Predictions of a model fitted to DFT for possibly hypothetical materials:

ML-r2SCAN with HSE06 band edges gives the point defect N_O in ordered Mg0.125Zn0.875O (No. 8) (at the chemical potential limit most favorable to the defect) (remark: further charges may be stable) a midgap formation energy of 2.4 eV.

ML-r2SCAN with HSE06 band edges gives the point defect K_Ba in barium trimolybdate (No. 14) (at the chemical potential limit most favorable to the defect) (remark: further charges may be stable) a midgap formation energy of 0.9 eV.

ML-r2SCAN with HSE06 band edges gives the point defect Ge_Si in Ca3SiO (No. 74) (at the chemical potential limit most favorable to the defect) (remark: further charges may be stable) a midgap formation energy of 0.1 eV.

ML-r2SCAN+rVV10 with HSE06 band edges predicts that the point defect Sn_Bi in Sr2ZnBiP (No. 11) (at the chemical potential limit most favorable to the defect) (remark: further charges may be stable) has a midgap formation energy of 0.5 eV.